Within ML-r2SCAN+rVV10, H32C2N4O27 (space group Pba2) is found to have a hole DOS effective mass of 18.8 mₑ.